compound & space group & system & method & remark & result \\
\hline
FeCo3B4 & R3 & (0001) surface & ML-DFT (r2SCAN) & - & surface energy per unit area 2.52 J m-2 \\
monoclinic Au4 La2 Y3 & #14 & - & ML-DFT (r2SCAN) & - & rigidity modulus 16.3 GPa \\
trigonal Gd1 Rb2 Te4 Y1 & #164 & - & ML-hybrid DFT (HSE06) & - & estimated E$_{gap}$ 2.06 eV \\
a-SiO$_{2}$/a-HfO$_{2}$ interface with Ta–La oxide interlayer (cation ratio 75:25) & - & - & ML-DFT (r2SCAN) & a learned potential made the glass; this method failed a lab check; the HfO2 is largely crystalline & threshold voltage shift -0.264 V \\
amorphous Ti$_{0.49}$Si$_{0.32}$B$_{0.19}$O$_{1.905}$ & - & - & ML-DFT (r2SCAN) & a learned potential made the glass & ε$_{s}$ 9.8 \\
CaAg2F8 & P-31c & - & ML-DFT (r2SCAN) & - & hole mass 6.7 mₑ \\
Sc6Pd7Al16 & Fm-3m & (311) surface & ML-DFT (r2SCAN) & - & surface energy per unit area 1.64 J m-2 \\
InSb/Hg$_{0.1875}$Cd$_{0.8125}$Se$_{0.25}$Te$_{0.75}$ heterojunction on a (001) CdTe substrate & - & - & ML-HSE06 with spin–orbit coupling & this method failed a lab check & conduction band offset of Hg$_{0.1875}$Cd$_{0.8125}$Se$_{0.25}$Te$_{0.75}$ with respect to InSb 0.01 eV \\